These calculated values have been blurred a little, so none is exact

formula & symmetry & system & method & remark & result \\
\hline
3C-GaP & - & Cd(Ga)–Zn(Ga) pair & approximate HSE06 & - & binding energy (positive if they attract) (Cd_Ga(-1) + Zn_Ga(-1) → Cd_Ga–Zn_Ga(-2)) 0.1 eV \\
diamond-cubic Ge & Fd-3m & vacancy of Ge next to interstitial H & approximate HSE06 & - & binding energy (positive if they attract) (v_Ge(-2) + H_i(+1) → v_Ge–H_i(-1)) 1.83 eV \\
4H-SiC & - & Sc(Si)–Oᵢ pair & approximate HSE06 & - & binding energy (positive if they attract) (Sc_Si(0) + O_i(0) → Sc_Si–O_i(0)) 1.09 eV \\
HfZrO₄ & #7 & N(O)–W(Hf) pair, atomically ordered alloy & approximate HSE06 & a level of N_O–W_Hf may be missing & binding energy (positive if they attract) (Fermi level at mid-gap) 1.47 eV \\
cubic CdTe & - & Na(Cd)–P(Te) pair & approximate HSE06 & the host may rearrange around Na_Cd–P_Te(+2); the host may rearrange around P_Te(+1) & binding energy (positive if they attract) (Fermi level at the valence band's top) 1.18 eV \\
wurtzite GaN & - & B(Ga)–O(N) pair & approximate HSE06 & - & binding energy (positive if they attract) (B_Ga(0) + O_N(+1) → B_Ga–O_N(+1)) 0.51 eV \\
zinc-blende SiGe & - & Fᵢ–Fᵢ pair, atomically ordered alloy & approximate HSE06 & F_i–F_i(0) can rearrange into a lower defect; F_i can rearrange into a lower defect & binding energy (positive if they attract) (Fermi level at the conduction band's bottom) -0.49 eV \\
bixbyite In₂O₃ & - & Si(In)–W(In) pair & approximate HSE06 & - & binding energy (positive if they attract) (between neutral defects) 0 eV \\